Machine-learning estimates, not calculations

| formula | case | method | remark | transition level above valence band (+1/0) [eV] |
|---|---|---|---|---|
| baddeleyite-type hafnium dioxide | Nb-on-Hf substitution paired with a Ta-on-Hf substitution | ML-predicted DFT-HSE06 | shallow levels aren't counted | 4.25 |